Machine-learning estimates, not calculations

We ran ML-predicted HSE06 on the -1 state of interstitial Au in ZnTe (F-43m) (zinc-blende) and found that its migration barrier is 0.74 eV.
We ran surrogate r2SCAN on Be_i with charge 0 in GaSb (zinc-blende) and found that its migration barrier is 0.62 eV.
When interstitial B in the -1 charge state in ZrO2 (P42/nmc) (tetragonal) is calculated with ML-estimated r2SCAN, the kinetic barrier to long-range diffusion is 1.62 eV.
We ran ML-estimated r2SCAN on mobile interstitial Ta in charge state +2 in SiC (F-43m) (3C) and found that its migration enthalpy is 1.82 eV.
We ran ML-predicted r2SCAN on the Ni interstitial carrying total charge 0 in In2O3 (Ia-3) (bixbyite) and found that its energy barrier for diffusion (excluding formation) is 1.05 eV.
We ran estimated r2SCAN on Ca interstitial, q = +2 in AlAs (zinc-blende) and found that its long-range migration barrier is 1.49 eV.
We ran ML-estimated r2SCAN on As_Al + V_Al complex in fcc Al and found that its rate-limiting migration barrier is 0.88 eV.
When diffusing Mn interstitials in the +3 charge state in GaN (wurtzite) is calculated with ML-estimated HSE06, the hopping barrier for long-range diffusion is 1.37 eV.
We ran ML-hybrid DFT (HSE06) on vanadium hopping between interstitial positions in tetragonal germanium oxide (P4₂/mnm, #136) (rutile, q=+4) and found that its migration barrier is 0.99 eV.
We ran surrogate r2SCAN on the C_Zn–V_Zn complex in the 0 charge state in wurtzite ZnO and found that its migration energy is 2.92 eV.
When N-site Se with an adjacent N vacancy [-2] in BN (P63/mmc) (hexagonal) is calculated with ML-predicted r2SCAN, the migration barrier is 5.76 eV.
We ran ML-r2SCAN on palladium migration by the interstitial mechanism in BeO (P63mc) (wurtzite, charge +2) and found that its migration barrier is 1.53 eV.
When interstitially diffusing Cu carrying total charge 0 in bixbyite Y2O3 is calculated with surrogate r2SCAN, the activation energy for migration is 0.6 eV.
When Sb migration by the vacancy mechanism in Si (Fd-3m) (diamond-cubic, on Si's site, paired with a vacancy of Si, charge 0) is calculated with ML-predicted r2SCAN, the migration enthalpy is 1.28 eV.
We ran ML-predicted r2SCAN on Al-site Zn with an adjacent Al vacancy in charge state -3 in α-Al2O3 and found that its migration energy is 2.45 eV.
We ran surrogate r2SCAN on interstitial Ru diffusion in TiO2 (I41/amd) (anatase, charge +1) and found that its diffusion barrier is 1.41 eV.